Surrogate-model predictions for real and hypothetical materials (not calculations)

orthorhombic Mg3CuSi2O8 (Pmc21) by ML-r2SCAN+U (remark: without LO-TO splitting) → highest zone-center phonon 1019 cm-1
Ag2MgGeSe2S2 (R-3) by ML-r²SCAN (remark: without LO-TO splitting) → highest zone-center phonon 368 cm-1
Y3Cr2N6 (I4/mmm) by ML-r²SCAN (remark: without LO-TO splitting) → highest zone-center phonon 764 cm-1
hexagonal GdYF6 (P-6) by ML-r²SCAN (remark: without LO-TO splitting) → highest zone-center phonon 479 cm-1
monoclinic Sn3GePd4S16 (C2/m) by ML-r2SCAN+rVV10 (remark: without LO-TO splitting) → highest zone-center phonon 385 cm-1
rhombohedral MnFeTi(PO4)3 (R3c) by ML-r2SCAN+U (remark: without LO-TO splitting) → highest zone-center phonon 1223 cm-1
monoclinic CaCO3 (C2/c) by ML-r²SCAN (remark: without LO-TO splitting) → highest zone-center phonon 1551 cm-1
monoclinic Na3InCr2O6 (C2/m) by ML-r2SCAN+U (remark: without LO-TO splitting) → highest zone-center phonon 584 cm-1
monoclinic Ca2MnWO6 (P21/c) by ML-r2SCAN+U (remark: without LO-TO splitting) → highest zone-center phonon 803 cm-1
orthorhombic MnSe (Pnma) by ML-r²SCAN (remark: without LO-TO splitting) → highest zone-center phonon 226 cm-1
monoclinic Ce3ThV2InAgO15 (C2) by ML-r²SCAN (remark: without LO-TO splitting) → highest zone-center phonon 819 cm-1
monoclinic AuWSe3 (P21/m) by ML-r2SCAN+rVV10 (remark: without LO-TO splitting) → highest zone-center phonon 285 cm-1
hexagonal NaNbO2 (P63/mmc) by ML-r2SCANh (remark: without LO-TO splitting) → highest zone-center phonon 703 cm-1
cubic Mg3CdSe4 (P-43m) by ML-r2SCAN+rVV10 (remark: without LO-TO splitting) → highest zone-center phonon 300 cm-1
tetragonal Ag2MgSiS4 (I-42m) by ML-r2SCAN+rVV10 (remark: without LO-TO splitting) → highest zone-center phonon 504 cm-1
trigonal SiGe2Hf3 (P3m1) by ML-r2SCAN+rVV10 (remark: without LO-TO splitting) → highest zone-center phonon 338 cm-1